Machine-learning estimates, not calculations

At the surrogate r2SCAN+rVV10 level, Fm-3m Rb2Te(111) on I-42d MgSiAs2(100) shows an interface separation energy of 0.76 J m-2. At the surrogate r2SCAN+rVV10 level, Im-3m Nb(110) on R-3m Bi2Te2Se(0001) (remark: this method failed a lab check: work of separation) shows an interface separation energy of 2.15 J m-2.